Values estimated by a neural network for materials that may not exist (not first-principles results).

ML-HSE06 gives C8H6Br4 in P-1, #2 a predicted Eg of 4.12 eV.
ML-GW (G0W0@r2SCAN) predicts that Gd2Nb5Bi3O20 in P-1 has a predicted Eg of 4.42 eV.
ML-HSE06 predicts that SrCa2Sn3Te6 in C2/m has a predicted Eg of 1.59 eV.
ML-HSE06 predicts that C14H16O5 in P-1, #2 has a predicted Eg of 3.98 eV.
ML-HSE06 gives VTi2O4 in C2/m, #12 a predicted Eg of 1.27 eV.
ML-HSE06 gives AlZr4S8 in F-43m a predicted Eg of 0.00 eV.
ML-HSE06 gives MgAgLiCl4 in Imma, #74 a predicted Eg of 4.81 eV.
ML-HSE06 gives Pt6Nd4O19 in I23, #197 (remark: 4f levels left out) a predicted Eg of 0.00 eV.
ML-HSE06 predicts that KLi2N3O6 in Cmcm, #63 has a predicted Eg of 4.02 eV.
ML-HSE06 predicts that FeInSb2 in Fmm2, #42 has a predicted Eg of 0.06 eV.
ML-DD-RSH-CAM with spin-orbit coupling gives MoMgY2Sr4O11 in I4/m, #87 a predicted Eg of 4.79 eV.
ML-HSE06 predicts that MnAgTl2Br6 in P-3m1, #164 has a predicted Eg of 0.00 eV.
ML-HSE06 predicts that TiSc2O5 in C2/c, #15 has a predicted Eg of 4.64 eV.
ML-HSE06 gives Rh4MnBi2As3 in P-4m2, #115 a predicted Eg of 0.00 eV.
ML-HSE06 predicts that LaAg2F6 in I4/mcm has a predicted Eg of 0.00 eV.
ML-HSE06 gives RuY4S6I3O9 in Cmc21, #36 a predicted Eg of 1.56 eV.
ML-HSE06 predicts that Y8SiTe2P3Se2 in P1, #1 has a predicted Eg of 0.00 eV.
ML-HSE06 gives Fe5Re2SiO14 in P1 a predicted Eg of 1.12 eV.
ML-HSE06 predicts that Na2HfSnF10 in Cmc21 has a predicted Eg of 7.52 eV.
ML-HSE06 predicts that C14H16N6O2 in Cc, #9 has a predicted Eg of 3.92 eV.
ML-HSE06 predicts that AuHf4Ac2O4 in R-3m, #166 has a predicted Eg of 0.00 eV.
ML-GW (G0W0@HSE06) gives AgSbTeS in Pnma a predicted Eg of 1.29 eV.
ML-HSE06 predicts that La10Ga2AgGe8Ru3 in Amm2 has a predicted Eg of 0.00 eV.
ML-HSE06 gives Au4BaAs2 in C2/m, #12 a predicted Eg of 0.00 eV.
ML-HSE06 predicts that copper metasilicate (CuSiO3) in P-1, #2 has a predicted Eg of 4.10 eV.
ML-HSE06 predicts that BeNa2H4 in Pnma, #62 has a predicted Eg of 5.99 eV.
ML-HSE06 predicts that Ba19As3Pt2Br16 in C2/m has a predicted Eg of 0.00 eV.
ML-HSE06 gives europium oxychloride (EuOCl) in P4/nmm, #129 a predicted Eg of 2.66 eV.
ML-HSE06 gives WHfBaO6 in P-31c, #163 a predicted Eg of 4.80 eV.
ML-HSE06 predicts that CaGe4Si3O12 in P63, #173 has a predicted Eg of 5.11 eV.
ML-HSE06 predicts that Li5Sr2Al5 in Pmmm has a predicted Eg of 0.00 eV.
ML-HSE06 gives V2Ce5O12 in P1, #1 a predicted Eg of 1.17 eV.